Task: estimate the ML-DFT (r2SCAN) result for U₅Hf₃Sr₃Cs₆N₁₈ [P2/m].
Answer: predicted band gap 0.8 eV

Q: What does ML-DFT (r2SCAN) give for CoNiTbAs₂ [P4/nmm] (remark: 4f levels left out)?
A: The predicted band gap is 0.0 eV.